# Machine-learning estimates for materials that may not exist (not first-principles results)

We ran ML-r²SCAN+rVV10 on MgZnGe2Sb2Te7(100) surface (space group P21, no. 4) (from the bulk band edges) and found that its ionization energy is 4.88 eV.
We ran ML-HSE06 on Ba4P2O(110) surface (space group I4mm, no. 107) (from the bulk band edges) and found that its ionization energy is 2.32 eV.
We ran ML-HSE06 on the (001) surface of Sr2MnMoN4 (space group Pmmn) (from the bulk band edges) and found that its ionization energy is 3.33 eV.
We ran ML-r2SCAN on Sr2Ac2Mg3O8(101) surface (space group P21, no. 4) (from the bulk band edges) and found that its ionization energy is 4.65 eV.